Estimated by a model fitted to DFT

estimated HSE06 gives vacancy-mediated Si_Zr (V_Zr partner) carrying total charge -4 in ZrO2 (tetragonal) a migration energy of 3.23 eV.
estimated r2SCAN predicts that Hf in interstitial configuration carrying total charge +4 in litharge-type SnO has a migration barrier of 1.34 eV.
ML-estimated HSE06 gives a complex of interstitial Fe and a single Al atom replacing In at nearest-neighbour separation in InGaZnO4 [P2/m] (an ordered alloy) (remark: shallow levels aren't counted) a transition level for +2/+1 relative to the VBM of 1.78 eV.
ML-r2SCAN predicts that the +3 state of O-site P with an adjacent O vacancy in Ga2O3 (β-phase) has a kinetic barrier to long-range diffusion of 2.19 eV.
estimated r2SCAN gives Cr_N + V_N complex in WC-type TaN a kinetic barrier to long-range diffusion of 4.74 eV.
ML-estimated HSE06 predicts that interstitial Cr atoms [+3] in cuprite Cu2O has a long-range migration barrier of 0.79 eV.
estimated HSE06 gives La interstitial carrying total charge +3 in BN (hexagonal) a migration energy of 0.98 eV.
ML-estimated HSE06 predicts that Cl on the N sublattice adjacent to the C-on-N substitution in wurtzite AlN has a fixed-charge binding energy (q = +1) of 1.23 eV.